ML-DFT-r2SCAN predicts that S2Al2Bi in P4/mbm has a plasma frequency of 4.8 eV.